1. Si₁₃H₁₄N₆O₃ [#2]: ML-r²SCAN+SOC spin-splitting energy ΔE (CB) 0.0 meV